Task: estimate the ML-DFT (r2SCAN) result for Ta₃SnB in Imm2.
Answer: θ_Debye 361 K

Task: estimate the ML-DFT (r2SCAN) result for Y₂MgScAl₈ in C2/m.
Answer: θ_Debye 485 K

Task: estimate the ML-r²SCAN+rVV10 result for C₅H₈Cl₄O₄ in Pmmm.
Answer: θ_Debye 266 K

Task: estimate the ML-r²SCAN+rVV10 result for Sc2S3 in P-31c.
Answer: θ_Debye 434 K

Q: What does ML-DFT (r2SCAN) give for Ti₂MnFeGe₂ in Pbam?
A: The θ_Debye is 453 K.

Task: estimate the ML-DFT (r2SCAN) result for BaY4Ge5O17 in P21/m.
Answer: θ_Debye 405 K

Q: What does ML-DFT (r2SCAN) give for TaFe₂C₂ in R3̄m?
A: The θ_Debye is 481 K.

Task: estimate the ML-DFT (r2SCAN) result for YMnPb₂ in Pbam.
Answer: θ_Debye 212 K

Task: estimate the ML-DFT (r2SCAN) result for MoIrCuAl in Pmmm.
Answer: θ_Debye 407 K

Q: What does ML-DFT (r2SCAN) give for SrLa₂RhO₆ in P2₁/c?
A: The θ_Debye is 365 K.

Task: estimate the ML-r²SCAN+U result for CaFeTi(TaO4)3 in R3c.
Answer: θ_Debye 511 K

Q: What does ML-DFT (r2SCAN) give for Sr₆Mg₂₀In₃ in R3̄m?
A: The θ_Debye is 300 K.

Task: estimate the ML-r²SCAN+U+rVV10 result for CdSn2F6 in P-3.
Answer: θ_Debye 212 K

Task: estimate the ML-DFT (r2SCAN) result for Sc₄MgRh₅ in P4/mmm.
Answer: θ_Debye 395 K

Task: estimate the ML-DFT (r2SCAN) result for Li₂SeO₄ in Cmcm.
Answer: θ_Debye 477 K

Task: estimate the ML-DFT (r2SCAN) result for Pt₆InTe₈ in Fm3̄m.
Answer: θ_Debye 178 K